Machine-learning estimates, not calculations

surrogate r2SCAN+rVV10 gives Fm-3m CoSi2(111) on top of Fm-3m HoS(100) a work of separation of 1.7 J/m2. surrogate r2SCAN+rVV10 gives P63/mmc BaNiO3(10-10) on I4/mmm Sr4As2O(101) a work of separation of 1.28 J/m2. surrogate r2SCAN+rVV10 gives Pnma SrNbO3(101) on top of Fm-3m BaO(100) (remark: this method failed a lab check: work of separation) a work of separation of 2.73 J/m2. surrogate r2SCAN+rVV10 gives I4/mmm HfH2(101) on top of P63/mmc Zr(10-11) a work of separation of 3.1 J/m2. surrogate r2SCAN+rVV10 predicts that Fddd TiSi2(001) on P63/mmc Ta2AlC(0001) has a work of separation of 4.84 J/m2. surrogate r2SCAN+rVV10 predicts that Pnma Cr3C(001) on Pm-3m TbZn(100) has a work of separation of 4.03 J/m2. surrogate r2SCAN+rVV10 predicts that Cmcm ScGe(111) on top of Pm-3m AuZn(110) has a work of separation of 2.05 J/m2. surrogate r2SCAN+rVV10 gives R32 Ni3Se2(01-12) on top of P42/mnm RuIn3(101) (remark: this method failed a lab check: work of separation) a work of separation of 1.77 J/m2. surrogate r2SCAN+rVV10 predicts that P213 CoSi(100) on Pm-3m VTc(100) has a work of separation of 5.14 J/m2. surrogate r2SCAN+rVV10 gives Pm-3m ScRh3(110) on Fm-3m InTe(111) a work of separation of 2.66 J/m2. surrogate r2SCAN+rVV10 predicts that Pm-3m Ni3Si(100) on top of I4/mcm CuAl2(101) has a work of separation of 4.34 J/m2. surrogate r2SCAN+rVV10 gives I4/mcm Hf2Si(001) on top of F-43m TbNiSb(110) (remark: this method failed a lab check: work of separation) a work of separation of 3.01 J/m2. surrogate r2SCAN+rVV10 predicts that Pnma Ni2Si(001) on P63/mmc BaNiO3(10-10) (remark: this method failed a lab check: work of separation) has a work of separation of 1.38 J/m2. surrogate r2SCAN+rVV10 gives Pnma PtSi(101) on top of Pm-3m NiAl(110) a work of separation of 2.92 J/m2. surrogate r2SCAN+rVV10 gives Pm-3m PdCu3(110) on top of P4/mmm CuAu(110) a work of separation of 3.06 J/m2. surrogate r2SCAN+rVV10 predicts that P4/mmm Sr2Nb5O9(001) on top of Fm-3m LaSb(100) has a work of separation of 0.87 J/m2. surrogate r2SCAN+rVV10 predicts that P63/mmc Cr2AlC(0001) on P21/c Mg3P2O8(011) (remark: this method failed a lab check: work of separation) has a work of separation of 0.81 J/m2. surrogate r2SCAN+rVV10 gives Pnma ZrPtGe(101) on top of Im-3m Fe(100) a work of separation of 3.83 J/m2. surrogate r2SCAN+rVV10 predicts that P-3m1 Nd2O3(0001) on top of Pnma YCuS2(001) has a work of separation of 0.67 J/m2. surrogate r2SCAN+rVV10 gives P-6m2 NbN(10-11) on top of Fd-3m ScNi2(100) a work of separation of 3.31 J/m2. surrogate r2SCAN+rVV10 gives P3121 AlPO4(0001) on R-3 MgTiO3(0001) a work of separation of 2.16 J/m2. surrogate r2SCAN+rVV10 predicts that Fm-3m GeTe(110) on Fm-3m KI(110) has a work of separation of 0.26 J/m2. surrogate r2SCAN+rVV10 predicts that R-3m Sb(0001) on R-3c Cr2O3(0001) (remark: this method failed a lab check: work of separation) has a work of separation of 0.76 J/m2. surrogate r2SCAN+rVV10 predicts that Pm-3m HoRh(111) on Pm-3m FeNi3(111) has a work of separation of 3.54 J/m2. surrogate r2SCAN+rVV10 gives P2/c GdTaO4(001) on top of Pnma SrH2(100) a work of separation of 1.4 J/m2. surrogate r2SCAN+rVV10 gives P63/mmc PtSn(10-10) on top of I4/mcm Mo5Ge3(110) a work of separation of 2.42 J/m2. surrogate r2SCAN+rVV10 predicts that Immm Rb2PtS2(001) on C2/c YNbO4(010) has a work of separation of 0.41 J/m2. surrogate r2SCAN+rVV10 predicts that Pnma Sr2Ge(100) on top of Pbca HfO2(001) has a work of separation of 1.21 J/m2. surrogate r2SCAN+rVV10 predicts that P-421c Pd4S(001) on I4/mmm In(110) has a work of separation of 3.25 J/m2. surrogate r2SCAN+rVV10 gives Y(0001) on LiCl(110) (rock salt structure) (remark: this method failed a lab check: a work of adhesion's change between two substrates) a work of separation of 0.73 J/m2. surrogate r2SCAN+rVV10 predicts that Cmcm TiSi2(010) on top of R-3 Mo3Te4(10-11) has a work of separation of 1.7 J/m2. surrogate r2SCAN+rVV10 predicts that Fm-3m NdS(100) on top of Cmcm ZrSi2(001) has a work of separation of 1.4 J/m2.